Machine-learning estimates, not calculations

[ML-predicted hybrid DFT (HSE06)] monoclinic HfO2 (P21/c), La on Hf's site next to P on O's site: E_b (energy released on pairing) for (La_Hf-P_O)²⁺ from La_Hf¹⁻ + P_O³⁺ = 1.3 eV
[ML-predicted hybrid DFT (HSE06)] zinc-blende CSi, Mn_i-Ca_C: E_b (energy released on pairing) for (Ca_C-Mn_i)¹⁺ from Ca_C⁰ + Mn_i¹⁺ = 2.52 eV
[ML-hybrid DFT (HSE06)] sapphire (Al2O3), Li_Al-B_Al: E_b (energy released on pairing) for (B_Al-Li_Al)²⁻ from B_Al⁰ + Li_Al²⁻ = 0.32 eV